Predictions of a model fitted to DFT for known or invented materials:

ML-DFT (r2SCAN) predicts that P on O's site in Si2P2O (space group Cmc21) (remark: further charges may be stable) has a transition level above valence band (+1/0) of 0.66 eV. ML-hybrid DFT (HSE06) predicts that the Na interstitial in κ-alumina (remark: further charges may be stable) has a transition level above valence band (+1/0) of 7.10 eV.